Approximate values from a learned model for materials that may not exist.

ML-r2SCAN+rVV10 predicts that a niobium(100) contact to monolayer WSi<sub>2</sub>N<sub>4</sub> has an unrelaxed interfacial cleavage energy of 0.79 J m⁻².

ML-r2SCAN+rVV10 gives a ruthenium(10-10) contact to monolayer lead iodide an unrelaxed interfacial cleavage energy of 1.03 J m⁻².

ML-r2SCAN+rVV10 gives monolayer PbI2 on ZrSiSe an unrelaxed interfacial cleavage energy of 0.21 J m⁻².

ML-r2SCAN+rVV10 predicts that monolayer PbI2 on Ru(11-20) has an unrelaxed interfacial cleavage energy of 1.76 J m⁻².